Values estimated by a neural network for possibly hypothetical materials (not calculations):

We ran an ML model of the study of a defect (r²SCAN, against HSE06's band edges) on Pd on Ge's site in ZrGeO4 (I41/a) (remark: further charges may be stable) and found that its formation energy of the defect with the Fermi level at mid-gap, under growth conditions that favour it is 1.9 eV.
We ran ML-r²SCAN with HSE06 band edges on the $\mathrm{In_{Sr}}$ defect in orthorhombic Sr$_2$In$_2$O$_5$ (Ima2) (in the growth that favours it most) (remark: further charges may be stable) and found that its defect formation enthalpy with the Fermi energy at midgap is 0.5 eV.
We ran an ML model of the study of a defect (r²SCAN+rVV10, against HSE06's band edges, with one trapped carrier's self-interaction removed) on the $\mathrm{Nb_{W}}$ defect in monoclinic mercury tungstate (HgWO$_4$) (C2/c) (remark: further charges may be stable) and found that its formation energy of the defect with the Fermi level at mid-gap, under growth conditions that favour it is 1.0 eV.
We ran ML-r²SCAN with HSE06 band edges on the $\mathrm{O_{N}}$ defect in orthorhombic CeNH (Pnma) (in the growth that favours it most) (remark: further charges may be stable) and found that its defect formation enthalpy with the Fermi energy at midgap is -0.4 eV.
When the $\mathrm{P_{i}}$ defect in cubic zinc diselenide (ZnSe$_2$) (Pa$\bar{3}$) is calculated with an ML model of the study of a defect (r²SCAN+rVV10, against HSE06's band edges) (remark: further charges may be stable), the formation energy of the defect with the Fermi level at mid-gap, under growth conditions that favour it is 2.3 eV.
We ran an ML model of the study of a defect (r²SCAN+rVV10, against HSE06's band edges) on Cl on S's site in HgS (P3221) (remark: further charges may be stable) and found that its formation energy of the defect with the Fermi level at mid-gap, under growth conditions that favour it is 0.5 eV.
When the $\mathrm{Na_{In}}$ defect in orthorhombic NaAuIn$_2$S$_4$ (Fmm2) (in the growth that favours it most) is calculated with ML-r²SCAN with HSE06 band edges (remark: further charges may be stable), the defect formation enthalpy with the Fermi energy at midgap is 1.5 eV.
When the $\mathrm{Hf_{Ga}}$ defect in hexagonal gallium phosphide (GaP) (P6$_3$mc) (in the growth that favours it most) is calculated with ML-r²SCAN with HSE06 band edges (remark: further charges may be stable), the defect formation enthalpy with the Fermi energy at midgap is 2.3 eV.
When the $\mathrm{v_{F}}$ defect in monoclinic thionyl fluoride (SOF$_2$) (P2$_1$) (in the growth that favours it most) is calculated with ML-r²SCAN+rVV10 with HSE06 band edges (remark: further charges may be stable), the defect formation enthalpy with the Fermi energy at midgap is 1.1 eV.
When the $\mathrm{F_{O}}$ defect in monoclinic antimony(III) sulfate (Sb$_2$(SO$_4$)$_3$) (P2$_1$/c) (in the growth that favours it most) is calculated with ML-r²SCAN with HSE06 band edges (remark: further charges may be stable), the defect formation enthalpy with the Fermi energy at midgap is 0.7 eV.
When the $\mathrm{O_{F}}$ defect in tetragonal RaSrCdF$_6$ (P4$_2$nm) (in the growth that favours it most) is calculated with ML-r²SCAN with HSE06 band edges (remark: further charges may be stable), the defect formation enthalpy with the Fermi energy at midgap is 2.0 eV.
When the $\mathrm{F_{O}}$ defect in triclinic Ba$_3$Nb$_2$O$_2$(PO$_4$)$_4$ (P$\bar{1}$) (in the growth that favours it most) is calculated with ML-r²SCAN with HSE06 band edges (remark: further charges may be stable), the defect formation enthalpy with the Fermi energy at midgap is -0.5 eV.
We ran an ML model of the study of a defect (r²SCAN, against HSE06's band edges) on the $\mathrm{Zn_{Mg}}$ defect in orthorhombic Bi$_2$MgO$_5$ (Pbca) (remark: further charges may be stable) and found that its formation energy of the defect with the Fermi level at mid-gap, under growth conditions that favour it is 0.1 eV.
We ran ML-r²SCAN with HSE06 band edges on the $\mathrm{Pd_{O}}$ defect in α-LiAlSi$_2$O$_6$ (in the growth that favours it most) (remark: further charges may be stable) and found that its defect formation enthalpy with the Fermi energy at midgap is 3.8 eV.
We ran ML-r²SCAN with HSE06 band edges on the $\mathrm{v_{O}}$ defect in rhombohedral Mg$_2$O(CN$_2$) (R$\bar{3}$m) (in the growth that favours it most) (remark: further charges may be stable) and found that its defect formation enthalpy with the Fermi energy at midgap is 1.8 eV.
We ran an ML model of the study of a defect (r²SCAN, against HSE06's band edges) on a substitutional vanadium impurity at the Ge site in orthorhombic Ag$_2$GeS$_3$ (Cmc2$_1$) (remark: further charges may be stable) and found that its formation energy of the defect with the Fermi level at mid-gap, under growth conditions that favour it is 0.3 eV.
We ran ML-r²SCAN with HSE06 band edges on S vacancy in Cu2MnSnS4 (I-42m) (in the growth that favours it most) (remark: further charges may be stable) and found that its defect formation enthalpy with the Fermi energy at midgap is 1.1 eV.
When interstitial Ir in CsPt2Se3 (R-3m) is calculated with an ML model of the study of a defect (r²SCAN+rVV10, against HSE06's band edges) (remark: further charges may be stable), the formation energy of the defect with the Fermi level at mid-gap, under growth conditions that favour it is 2.7 eV.
We ran ML-r²SCAN with HSE06 band edges on Hf on N's site in Hf2GeN4 (R-3) (in the growth that favours it most) (remark: further charges may be stable) and found that its defect formation enthalpy with the Fermi energy at midgap is 6.1 eV.
We ran an ML model of the study of a defect (r²SCAN, against HSE06's band edges) on the $\mathrm{H_{i}}$ defect in cubic yttrium tungstate (Y$_2$W$_3$O$_{12}$) (P2$_1$3) (remark: further charges may be stable) and found that its formation energy of the defect with the Fermi level at mid-gap, under growth conditions that favour it is 0.7 eV.
We ran ML-r²SCAN+rVV10 with HSE06 band edges on the $\mathrm{N_{Te}}$ defect in rhombohedral germanium telluride (GeTe) (R3m) (in the growth that favours it most) (remark: further charges may be stable) and found that its defect formation enthalpy with the Fermi energy at midgap is 2.1 eV.
We ran ML-r²SCAN with HSE06 band edges on the $\mathrm{v_{S}}$ defect in hexagonal Y$_2$NiMo$_6$S$_{15}$O$_6$ (P$\bar{6}$) (in the growth that favours it most) (remark: further charges may be stable) and found that its defect formation enthalpy with the Fermi energy at midgap is 1.3 eV.
When the $\mathrm{Pd_{i}}$ defect in tetragonal La$_2$Nd$_4$Pd$_6$O$_{15}$ (P4$_2$/m) (in the growth that favours it most) is calculated with ML-r²SCAN with HSE06 band edges (remark: further charges may be stable), the defect formation enthalpy with the Fermi energy at midgap is 3.4 eV.
When F on O's site in Bi(HSeO3)(SeO3) (Cc) (in the growth that favours it most) is calculated with ML-r²SCAN+rVV10 with HSE06 band edges (remark: further charges may be stable), the defect formation enthalpy with the Fermi energy at midgap is 1.0 eV.
We ran an ML model of the study of a defect (r²SCAN, against HSE06's band edges) on the $\mathrm{H_{i}}$ defect in monoclinic SrCaZn$_2$As$_3$ (C2/m) (remark: further charges may be stable) and found that its formation energy of the defect with the Fermi level at mid-gap, under growth conditions that favour it is 1.3 eV.
When the $\mathrm{La_{Ba}}$ defect in monoclinic Ba$_2$ZnSi$_2$O$_7$ (C2/c) (in the growth that favours it most) is calculated with ML-r²SCAN with HSE06 band edges (remark: further charges may be stable), the defect formation enthalpy with the Fermi energy at midgap is -0.2 eV.
When the $\mathrm{Nb_{F}}$ defect in monoclinic Ba$_2$Ti$_4$O$_9$F$_2$ (C2/m) (in the growth that favours it most) is calculated with ML-r²SCAN with HSE06 band edges (remark: further charges may be stable), the defect formation enthalpy with the Fermi energy at midgap is -1.0 eV.
When Se vacancy in SrHgSe2 (P4/nmm) (in the growth that favours it most) is calculated with ML-r²SCAN+rVV10 with HSE06 band edges (remark: further charges may be stable), the defect formation enthalpy with the Fermi energy at midgap is 0.6 eV.
When the $\mathrm{v_{Zn}}$ defect in tetragonal BeZnSi$_2$As$_4$ (I$\bar{4}$) (in the growth that favours it most) is calculated with ML-r²SCAN with HSE06 band edges (remark: further charges may be stable), the defect formation enthalpy with the Fermi energy at midgap is 1.2 eV.
We ran an ML model of the study of a defect (r²SCAN, against HSE06's band edges) on interstitial F in Mg2CdSnSe2S2 (C2) (remark: further charges may be stable) and found that its formation energy of the defect with the Fermi level at mid-gap, under growth conditions that favour it is 0.7 eV.
When the $\mathrm{v_{Se}}$ defect in tetragonal MgBeSe$_2$ (I$\bar{4}$2d) (in the growth that favours it most) is calculated with ML-r²SCAN with HSE06 band edges (remark: further charges may be stable), the defect formation enthalpy with the Fermi energy at midgap is 2.4 eV.
When the $\mathrm{Sn_{S}}$ defect in monoclinic Li$_2$Ti$_2$CdSnS$_{10}$ (C2/m) (in the growth that favours it most) is calculated with ML-r²SCAN with HSE06 band edges (remark: further charges may be stable), the defect formation enthalpy with the Fermi energy at midgap is 2.1 eV.